Q: What does ML-r²SCAN give for Sr2CuO2Cl in No. 166?
A: The specific heat cv at 298 K is 0.423 kJ/(kg K).

Q: What does ML-r²SCAN give for BaSm2O4 in No. 62?
A: The specific heat cv at 298 K is 0.297 kJ/(kg K).

Q: What does ML-r²SCAN give for La2ZnZrO6 in P21/c?
A: The specific heat cv at 298 K is 0.390 kJ/(kg K).

Q: What does ML-r²SCAN give for Zr4In4Si7 in I4/mmm?
A: The specific heat cv at 298 K is 0.338 kJ/(kg K).

Task: estimate the ML-r2SCAN+rVV10 result for PdSe2 in C2/m.
Answer: specific heat cv at 298 K 0.272 kJ/(kg K)

Q: What does ML-r2SCAN+rVV10 give for Zn3H10C13O13 in No. 9?
A: The specific heat cv at 298 K is 0.811 kJ/(kg K).

Task: estimate the ML-r²SCAN result for LaTm3S6 in No. 11.
Answer: specific heat cv at 298 K 0.274 kJ/(kg K)

Q: What does ML-r²SCAN give for O3Te2 in No. 63?
A: The specific heat cv at 298 K is 0.338 kJ/(kg K).

Task: estimate the ML-r2SCAN+rVV10 result for Hf6O3N6 in No. 176.
Answer: specific heat cv at 298 K 0.231 kJ/(kg K)

Task: estimate the ML-r²SCAN result for Ba8Sr4Ca4Fe2N3 in No. 111.
Answer: specific heat cv at 298 K 0.289 kJ/(kg K)

Q: What does ML-r²SCAN give for FeRhO3 in No. 62?
A: The specific heat cv at 298 K is 0.452 kJ/(kg K).

Task: estimate the ML-r2SCAN+rVV10 result for In2CuF12 in P-1.
Answer: specific heat cv at 298 K 0.599 kJ/(kg K)

Q: What does ML-r²SCAN give for Mg6SbO12 in No. 148?
A: The specific heat cv at 298 K is 0.766 kJ/(kg K).

Task: estimate the ML-r²SCAN result for yttrium formate in No. 160.
Answer: specific heat cv at 298 K 0.768 kJ/(kg K)

Task: estimate the ML-r²SCAN result for AgPtRhO4 in No. 74.
Answer: specific heat cv at 298 K 0.282 kJ/(kg K)

Q: What does ML-r²SCAN give for LaGa4 in I4/mmm?
A: The specific heat cv at 298 K is 0.286 kJ/(kg K).

Q: What does ML-r²SCAN give for Mg3Sc4O9 in No. 35?
A: The specific heat cv at 298 K is 0.757 kJ/(kg K).

Q: What does ML-r²SCAN give for ScEr2In in No. 194?
A: The specific heat cv at 298 K is 0.193 kJ/(kg K).

Q: What does ML-r²SCAN give for SrCu2In in No. 191?
A: The specific heat cv at 298 K is 0.294 kJ/(kg K).

Task: estimate the ML-r2SCAN+rVV10 result for strontium chlorite in No. 68.
Answer: specific heat cv at 298 K 0.625 kJ/(kg K)

Task: estimate the ML-r2SCAN+rVV10 result for Cs6Ba6Na6Bi3Sb5 in Fdd2.
Answer: specific heat cv at 298 K 0.210 kJ/(kg K)

Q: What does ML-r²SCAN give for Zr5S4 in No. 87?
A: The specific heat cv at 298 K is 0.350 kJ/(kg K).

Q: What does ML-r²SCAN give for Ba2O(OH)2 in No. 166?
A: The specific heat cv at 298 K is 0.419 kJ/(kg K).

Q: What does ML-r²SCAN give for MgPo2O5 in No. 19?
A: The specific heat cv at 298 K is 0.306 kJ/(kg K).

Task: estimate the ML-r2SCAN+U result for K2Mn(TeO3)2 in R-3m.
Answer: specific heat cv at 298 K 0.478 kJ/(kg K)

Task: estimate the ML-r2SCAN+U result for Mn2VF6 in P42/mnm.
Answer: specific heat cv at 298 K 0.710 kJ/(kg K)

Task: estimate the ML-r2SCAN+rVV10 result for BiInP2S6 in R3.
Answer: specific heat cv at 298 K 0.384 kJ/(kg K)

Q: What does ML-r2SCAN+rVV10 give for ordered Ba0.25Sr0.5Ca0.25S in No. 10?
A: The specific heat cv at 298 K is 0.393 kJ/(kg K).

Q: What does ML-r²SCAN give for YAlZn in No. 189?
A: The specific heat cv at 298 K is 0.390 kJ/(kg K).

Q: What does ML-r2SCAN+rVV10 give for Cu2CdGeTeS3 in No. 8?
A: The specific heat cv at 298 K is 0.343 kJ/(kg K).

Task: estimate the ML-r2SCAN+U result for Sr2MnAlO5 in No. 46.
Answer: specific heat cv at 298 K 0.520 kJ/(kg K)

Task: estimate the ML-r²SCAN result for YONi2 in No. 63.
Answer: specific heat cv at 298 K 0.399 kJ/(kg K)